Estimates for ideal, clean interfaces

{"formula": "Ir4Si5(001) (P21/m)/Ba4Ta2O9(0001) (P63/m) interface", "xc": "ML-predicted r2SCAN+rVV10", "remark": "this method failed a lab check: work of separation", "work of separation [J m-2]": 1.07}
{"formula": "CaAg(010) (Cmcm)/YSi2(103) (I41/amd) interface", "xc": "ML-predicted r2SCAN+rVV10", "work of separation [J m-2]": 1.41}
{"formula": "R-3m KErTe2(10-14) on R-3m RbDyO2(10-11)", "xc": "ML-predicted r2SCAN+rVV10", "work of separation [J m-2]": 0.48}
{"formula": "Ge(110) (Fd-3m)/Al2O3(100) (C2/m) interface", "xc": "ML-predicted r2SCAN+rVV10", "work of separation [J m-2]": 0.31}
{"formula": "Hf(0001)/ZrSi(111) stack", "xc": "ML-predicted r2SCAN+rVV10", "remark": "this method has passed no lab check, and failed one on pairs that react", "work of separation [J m-2]": 3.45}
{"formula": "Pm-3n Mo3Ge(100) on P-3m1 SrZn2P2(0001)", "xc": "ML-predicted r2SCAN+rVV10", "remark": "this method failed a lab check: work of separation", "work of separation [J m-2]": 2.33}
{"formula": "Fm-3m Ac(100) on Cmc21 Ca3Ti2O7(100)", "xc": "ML-predicted r2SCAN+rVV10", "remark": "this method failed a lab check: work of separation", "work of separation [J m-2]": 1.49}
{"formula": "LaNi2(100) (Fd-3m)/GdAlO3(100) (Pnma) interface", "xc": "ML-predicted r2SCAN+rVV10", "remark": "this method failed a lab check: work of separation", "work of separation [J m-2]": 1.75}
{"formula": "F-43m GaP(110) on P-4m2 HgCdTe2(112) [zincblende (110)]", "xc": "ML-predicted r2SCAN+rVV10", "work of separation [J m-2]": 0.61}
{"formula": "CuZn(110)/BaO-terminated BaSnO3(001) stack", "xc": "ML-predicted r2SCAN+rVV10", "remark": "this method failed a lab check: a work of adhesion's change between two substrates", "work of separation [J m-2]": 0.83}
{"formula": "YB6(111) (Pm-3m)/CaNb2O4(010) (Pbcm) interface", "xc": "ML-predicted r2SCAN+rVV10", "remark": "this method failed a lab check: work of separation", "work of separation [J m-2]": 0.96}
{"formula": "P63/mmc Tm(0001) on F-43m YNiSb(110)", "xc": "ML-predicted r2SCAN+rVV10", "remark": "this method failed a lab check: work of separation", "work of separation [J m-2]": 2.42}
{"formula": "NbPd3(101) (I4/mmm)/Pt(111) (Fm-3m) interface", "xc": "ML-predicted r2SCAN+rVV10", "work of separation [J m-2]": 5.36}
{"formula": "IrO2(101) (P42/mnm)/SiC(100) (F-43m) interface", "xc": "ML-predicted r2SCAN+rVV10", "remark": "this method failed a lab check: work of separation", "work of separation [J m-2]": 5.38}
{"formula": "Nb5Si3(101) (I4/mcm)/KAgO(101) (I4/mmm) interface", "xc": "ML-predicted r2SCAN+rVV10", "remark": "this method failed a lab check: work of separation", "work of separation [J m-2]": 1.84}
{"formula": "Hf5Te4(110) (I4/m)/CuGaS2(110) (I-42d) interface", "xc": "ML-predicted r2SCAN+rVV10", "remark": "this method failed a lab check: work of separation", "work of separation [J m-2]": 0.8}
{"formula": "R-3m MgAl2Se4(0001) on I-42d MgGeP2(110)", "xc": "ML-predicted r2SCAN+rVV10", "work of separation [J m-2]": 0.19}
{"formula": "HoRh(110) (Pm-3m)/Bi2Ru2O7(110) (Fd-3m) interface", "xc": "ML-predicted r2SCAN+rVV10", "work of separation [J m-2]": 3.66}
{"formula": "AuSn4(001) (Ccce)/TiN(100) (Fm-3m) interface", "xc": "ML-predicted r2SCAN+rVV10", "work of separation [J m-2]": 0.86}
{"formula": "SiC2N4(111) (Pn-3m)/Na2S(111) (Fm-3m) interface", "xc": "ML-predicted r2SCAN+rVV10", "work of separation [J m-2]": 1.09}
{"formula": "NbB(001) (Cmcm)/RbNdS2(10-14) (R-3m) interface", "xc": "ML-predicted r2SCAN+rVV10", "remark": "this method failed a lab check: work of separation", "work of separation [J m-2]": 1.08}
{"formula": "Ag2F(01-11) (P-3m1)/Ti3AlN(110) (Pm-3m) interface", "xc": "ML-predicted r2SCAN+rVV10", "work of separation [J m-2]": 3.83}
{"formula": "VP(10-10) (P63/mmc)/TiRu(110) (Pm-3m) interface", "xc": "ML-predicted r2SCAN+rVV10", "work of separation [J m-2]": 3.81}
{"formula": "Pd(100) (Fm-3m)/Ti2O(10-10) (P-3m1) interface", "xc": "ML-predicted r2SCAN+rVV10", "work of separation [J m-2]": 5.46}
{"formula": "P-3m1 Ho2O2Se(0001) on Pnma Cs2S(001)", "xc": "ML-predicted r2SCAN+rVV10", "work of separation [J m-2]": 0.31}
{"formula": "ScSe(100) (Fm-3m)/Sr3As4(010) (Fdd2) interface", "xc": "ML-predicted r2SCAN+rVV10", "remark": "this method failed a lab check: work of separation", "work of separation [J m-2]": 0.57}
{"formula": "PdTe(10-10) (P63/mmc)/CaAg(001) (Cmcm) interface", "xc": "ML-predicted r2SCAN+rVV10", "work of separation [J m-2]": 1.77}
{"formula": "Sb(0001)/B-terminated MgB2(0001) stack", "xc": "ML-predicted r2SCAN+rVV10", "remark": "this method has passed no lab check, and failed one on pairs that react", "work of separation [J m-2]": 1.42}
{"formula": "Ti3Ge(101) (I-4)/Fe(110) (Im-3m) interface", "xc": "ML-predicted r2SCAN+rVV10", "work of separation [J m-2]": 4.07}
{"formula": "ZrMo2(100) (Fd-3m)/SrRuO3(010) (Pnma) interface", "xc": "ML-predicted r2SCAN+rVV10", "work of separation [J m-2]": 5.46}
{"formula": "RbHoS2(0001) (R-3m)/Cs2Se3(110) (Cmc21) interface", "xc": "ML-predicted r2SCAN+rVV10", "work of separation [J m-2]": 0.38}
{"formula": "Ru(10-10) (P63/mmc)/La2BiO2(103) (I4/mmm) interface", "xc": "ML-predicted r2SCAN+rVV10", "work of separation [J m-2]": 2.24}